Estimated by a model fitted to DFT

Within estimated r²SCAN+rVV10, I4/mmm MoSi2(110) on Fm-3m K2Se(111) (remark: this method failed a lab check: work of separation) is found to have an ideal work of separation (W_sep) of 0.43 J m⁻².

P63/mmc WSe2(0001) on R-3m RbErS2(10-14) was studied in estimated r²SCAN+rVV10, where its ideal work of separation (W_sep) equals 0.33 J m⁻².

Within estimated r²SCAN+rVV10, Mg(0001)/C49-structured TiSi2(001) (remark: this method has passed no lab check, and failed one on pairs that react) is found to have a separation work of 1.79 J m⁻².

Pnma LaCrO3(100) on Pmc21 AlGaN2(100) [wurtzite (11-20)] was studied in estimated r²SCAN+rVV10, where its ideal work of separation (W_sep) equals 2.79 J m⁻².

Within estimated r²SCAN+rVV10, a rhombohedral Bi(0001)/cubic V(110) stack is found to have an ideal work of separation (W_sep) of 1.54 J m⁻².

P4/nmm BaHI(001) on Fm-3m PbS(100) was studied in estimated r²SCAN+rVV10, where its ideal work of separation (W_sep) equals 0.2 J m⁻².

Within estimated r²SCAN+rVV10, Al(001)/IrO2(101) (remark: this method has passed no lab check, and failed one on pairs that react) is found to have a separation work of 4.76 J m⁻².

RuAl(110)/Ni2B(112) was studied in estimated r²SCAN+rVV10 (remark: this method has passed no lab check, and failed one on pairs that react), where its separation work equals 4.37 J m⁻².

a cubic Co(100)/tetragonal Pt2Si(101) stack was studied in estimated r²SCAN+rVV10, where its ideal work of separation (W_sep) equals 3.19 J m⁻².

an orthorhombic Pd3B(001)/tetragonal CuGaS2(110) stack was studied in estimated r²SCAN+rVV10 (remark: this method failed a lab check: work of separation), where its ideal work of separation (W_sep) equals 1.52 J m⁻².

Within estimated r²SCAN+rVV10, Zn(0001)/TiAl-terminated Ti3AlC(111) (remark: this method has passed no lab check, and failed one on pairs that react) is found to have a separation work of 2.73 J m⁻².

Within estimated r²SCAN+rVV10, a cubic Ta(110)/orthorhombic Ti9Se2(100) stack is found to have an ideal work of separation (W_sep) of 4.17 J m⁻².